Estimates, from a fitted model

ML-estimated forbidden gap [eV]:
Sr1.5Eu0.5GeSe4 is 2.00
Y$_{2}$HgSe$_{4}$ is 1.30
TlW$_{0.1}$Br$_{0.9}$ is 1.76
Sr6Zn3Sb4P2 is 0.91
Si$_{0.9}$Ge$_{0.1}$P is 1.73
Na3SmCl6 (R-3) is 6.01
AlBa0.9GaO4Sr0.1 is 5.52
Cu$_{3}$Pd$_{0.1312}$Pt$_{0.0437}$N is 1.24
CuNiRu$_{4}$O$_{10}$ is 0.40
AgAu2Se3Br is 1.26
AgCdAsO$_{3}$ is 2.66
Sr$_{2}$SiSe$_{4}$ is 2.94
BaBiSe$_{2.99}$Sn$_{0.01}$ is 0.83
trigonal BaCu$_{2}$GeTe$_{2.8}$S$_{1.2}$ (P3$_{1}$21, trigonal) is 1.18
Dy$_{4}$Te$_{3}$S$_{3.95}$Se$_{0.05}$ is 1.36
C4O4N2Se4F3 is 2.83
BaZrS$_{0.7}$Se$_{2.3}$ is 1.38
CaBe$_{1.8}$Mg$_{0.2}$P$_{2}$ is 1.63
Cu1.92Zn0.98Ge0.18Sn0.6375Hf0.2125Se4 is 1.20
SrV$_{2}$SeO$_{8}$ is 2.44
SnSb$_{1.31}$Bi$_{0.69}$Te$_{4}$ is 0.26
TaN$_{2}$O is 1.85
LaN$_{5}$Si$_{2.55}$Hf$_{0.45}$ is 4.10
Ca$_{0.75}$Ba$_{2.25}$N$_{2}$ is 1.19
Ga$_{2}$Ag$_{2}$GeS$_{6}$ is 2.73
AgCrGeS$_{4}$ is 1.40
Ba$_{2}$Cl$_{5}$Rb is 7.56
Lu1.92Tm0.08O3 is 5.61
MgNb2Co3Se0.03O8.97 is 2.28
Bi$_{0.7}$B$_{6.3}$H$_{5}$NO$_{4}$ is 3.10
NbCu$_{3}$Se$_{0.5}$S$_{3.5}$ is 2.46
NaBi$_{3}$Te$_{5}$ is 0.18